Machine-learning estimates, not calculations

[ML-estimated r2SCAN+rVV10] VB₂(101̄1)/RbAgO(110) (remark: this method failed a lab check: work of separation): work of separation = 0.54 J/m²
[ML-estimated r2SCAN+rVV10] Cu(111)/TiSi(001): work of separation = 2.89 J/m²
[ML-estimated r2SCAN+rVV10] Au(111)/Ca₃AsN(110) (remark: this method failed a lab check: work of separation): work of separation = 1.37 J/m²
[ML-estimated r2SCAN+rVV10] Fm-3m Pd(110) on P-3m1 Rb2PtC2(10-10) (remark: this method failed a lab check: work of separation): work of separation = 0.65 J/m²
[ML-estimated r2SCAN+rVV10] film of Be(0001) on Li-terminated γ-LiAlO2-structured LiAlO₂(101) (remark: this method failed a lab check: a work of adhesion's change between two substrates): work of separation = 0.72 J/m²
[ML-estimated r2SCAN+rVV10] film of Os(0001) on olivine-structured BeAl₂O₄(100) (remark: this method failed a lab check: a work of adhesion's change between two substrates): work of separation = 1.57 J/m²
[ML-estimated r2SCAN+rVV10] TaP(001)/Ni₃P(110): work of separation = 4.37 J/m²
[ML-estimated r2SCAN+rVV10] MgI₂(0001)/SbI₃(0001): work of separation = 0.2 J/m²
[ML-estimated r2SCAN+rVV10] Ba₂NF(0001)/GeSe(100): work of separation = 0.45 J/m²
[ML-estimated r2SCAN+rVV10] Fm-3m Cu(111) on P42/mnm MnF2(101) (remark: this method failed a lab check: work of separation): work of separation = 0.7 J/m²
[ML-estimated r2SCAN+rVV10] R-3 MgTiO3(01-12) on P-43m Cu3TaS4(110): work of separation = 0.68 J/m²
[ML-estimated r2SCAN+rVV10] Ba₃SnO(111)/Mo₂N(100): work of separation = 1.81 J/m²
[ML-estimated r2SCAN+rVV10] CuAl(101̄)/Ti₂AlC(0001): work of separation = 3.74 J/m²
[ML-estimated r2SCAN+rVV10] P3121 AlAsO4(0001) on Cmcm Ca3VN3(010): work of separation = 1.87 J/m²
[ML-estimated r2SCAN+rVV10] P4/mmm TaRu(110) on P42/mnm ZnSb2O6(100) (remark: this method failed a lab check: work of separation): work of separation = 3.96 J/m²
[ML-estimated r2SCAN+rVV10] Pm-3n V3Sb(110) on Pm-3m CsPbCl3(110) (remark: this method failed a lab check: work of separation): work of separation = 1.67 J/m²
[ML-estimated r2SCAN+rVV10] ZrRu(100)/LaSF(001) (remark: this method failed a lab check: work of separation): work of separation = 2.15 J/m²
[ML-estimated r2SCAN+rVV10] ScSi(111)/Mo₂N(100): work of separation = 2.67 J/m²
[ML-estimated r2SCAN+rVV10] LaBi(100)/Co₂FeSi(111): work of separation = 2.3 J/m²
[ML-estimated r2SCAN+rVV10] LuPd(100)/NbAs(103): work of separation = 3.13 J/m²
[ML-estimated r2SCAN+rVV10] PtSn(101̄0)/Pt(100): work of separation = 3.17 J/m²
[ML-estimated r2SCAN+rVV10] R-3 Pd20Te7(11-20) on Fm-3m Ir(100): work of separation = 3.71 J/m²
[ML-estimated r2SCAN+rVV10] Au(111)/AlInP₂(112) [zincblende (110)] (remark: this method failed a lab check: work of separation): work of separation = 1.32 J/m²
[ML-estimated r2SCAN+rVV10] SrTl(110)/MgSiAs₂(101) (remark: this method failed a lab check: work of separation): work of separation = 1.4 J/m²
[ML-estimated r2SCAN+rVV10] MoP(0001)/AcOBr(001) (remark: this method failed a lab check: work of separation): work of separation = 0.77 J/m²
[ML-estimated r2SCAN+rVV10] P4/mbm Nb3B2(110) on Fd-3m YNi2(111): work of separation = 3.81 J/m²
[ML-estimated r2SCAN+rVV10] Pm-3m BaMoO3(100) on Fm-3m Ca(100): work of separation = 2.81 J/m²
[ML-estimated r2SCAN+rVV10] TlBiTe₂(0001)/Th₂N₂Te(103): work of separation = 0.34 J/m²
[ML-estimated r2SCAN+rVV10] Bi₄Se₃(0001)/CaO₂H₂(0001) (remark: this method failed a lab check: work of separation): work of separation = 0.24 J/m²
[ML-estimated r2SCAN+rVV10] ZrRh₃(100)/hexagonal Co(101̄0): work of separation = 4.32 J/m²
[ML-estimated r2SCAN+rVV10] ZrSi₂(010)/Ag₃Sn(100): work of separation = 2.1 J/m²
[ML-estimated r2SCAN+rVV10] ThGe(100)/TbZn(111): work of separation = 2.11 J/m²